ML-r2SCAN, quasi-harmonic to first order gives La4CoGa (Pmc2_1) an α_V/3 at 300 K (r2SCAN) of 11.0 ×10⁻⁶ K⁻¹.
ML-r2SCAN, quasi-harmonic to first order predicts that Sr2TaTi5Al3CoS (P-3m1) has an α_V/3 at 300 K (r2SCAN) of 9.9 ×10⁻⁶ K⁻¹.
ML-r2SCAN, quasi-harmonic to first order predicts that ScBO3 (P6_3/m) has an α_V/3 at 300 K (r2SCAN) of 4.7 ×10⁻⁶ K⁻¹.
ML-r²SCAN predicts that CsTiON (Pca2_1) has a direction-averaged coefficient of linear thermal expansion (CLTE) at 300 K of 10.4 ×10⁻⁶ K⁻¹.